A fitted model's guesses for real and hypothetical materials (not calculations):

crystal	space group	case	theory	lattice contribution to thermal conductivity in the isotopically pure limit [W/m-K]
NaLa4AuO8	Cmmm	absolute temperature 300 K	ML-DFT-r2SCAN	5.2